Surrogate-model predictions

crystal & space group & system & method & migration barrier [eV] \\
\hline
MgO (magnesia) & Fm$\bar{3}$m & I$_{i}$ migration, rock-salt, q=-1 & surrogate r2SCAN & 1.69 \\
NiSi & Pnma & F migration by the interstitial mechanism, orthorhombic & surrogate r2SCAN & 0.56 \\
SiC (silicon carbide) & F$\bar{4}$3m & Re$_{i}$ migration, 3C, q=+2 & ML-predicted HSE06 & 2.11 \\
LaAlO3 & R-3c & vanadium migration by the interstitial mechanism, rhombohedral, charge 0 & estimated r2SCAN & 1.58 \\
GeO$_2$ (germania) & P4$_2$/mnm & La$_{i}$ migration, rutile, q=+3 & estimated r2SCAN & 1.49 \\
TiO2 & I41/amd & Mo migration by the interstitial mechanism, anatase, charge +6 & ML-estimated HSE06 & 2.35 \\
BN & P63/mmc & Se migration by the vacancy mechanism, hexagonal, on N's site, paired with a vacancy of N, charge +2 & surrogate HSE06 & 5.65 \\
Ru (ruthenium metal) & P6$_3$/mmc & vacancy-mediated oxygen diffusion on the ruthenium sublattice, hcp & ML-estimated r2SCAN & 1.68 \\
GaP & F-43m & Mn migration by the interstitial mechanism, zinc-blende, charge +2 & estimated HSE06 & 0.9 \\
AlN (aluminum nitride) & P6$_3$mc & Ti$_{i}$ migration, wurtzite, q=+1 & ML-estimated r2SCAN & 2.18 \\
InGaZnO$_4$ (IGZO) & P2/m & Fe$_{i}$ migration, ordered crystalline, q=+1 & estimated r2SCAN & 0.46 \\
ZrO$_2$ (zirconium dioxide) & P4$_2$/nmc & vacancy-mediated niobium diffusion on the zirconium sublattice, tetragonal, q=-3 & estimated r2SCAN & 3.37 \\
GaN (gallium(III) nitride) & P6$_3$mc & vacancy-mediated rhenium diffusion on the gallium sublattice, wurtzite, q=-2 & ML-HSE06 & 2.85 \\
Ga$_2$O$_3$ (gallium(III) oxide) & C2/m & Pd$_{i}$ migration, β-phase, q=0 & estimated r2SCAN & 0.36 \\
WSe2 & P63/mmc & In migration by the interstitial mechanism, bulk 2H, charge +1 & ML-r2SCAN & 1.52 \\
SiO2 & P3221 & Cu migration by the interstitial mechanism, α-quartz, charge 0 & ML-HSE06 & 0.13 \\
WS$_2$ (tungsten disulphide) & P6$_3$/mmc & Sb$_{i}$ migration, bulk 2H, q=+3 & ML-predicted r2SCAN & 1.51 \\
ZnSe (zinc(II) selenide) & F$\bar{4}$3m & Pt$_{i}$ migration, zinc-blende, q=0 & surrogate HSE06 & 0.7 \\
Al2O3 & R-3c & Ta migration by the interstitial mechanism, corundum, charge +1 & estimated r2SCAN & 2.78 \\
Si (silicon) & Fd$\bar{3}$m & Al$_{i}$ migration, diamond-cubic, q=+3 & ML-predicted HSE06 & 1 \\
BAs (boron arsenide) & F$\bar{4}$3m & Cr$_{i}$ migration, zinc-blende, q=+1 & estimated r2SCAN & 1.89 \\
HfO$_2$ (hafnia) & P2$_1$/c & Pd$_{i}$ migration, monoclinic, q=0 & estimated r2SCAN & 2.37 \\
Y$_2$O$_3$ (yttria) & Ia$\bar{3}$ & vacancy-mediated arsenic diffusion on the oxygen sublattice, bixbyite, q=+1 & surrogate r2SCAN & 2.3 \\
ZrSiO$_4$ (zirconium orthosilicate) & I4$_1$/amd & Fe$_{i}$ migration, zircon-type, q=+2 & ML-estimated r2SCAN & 0.5 \\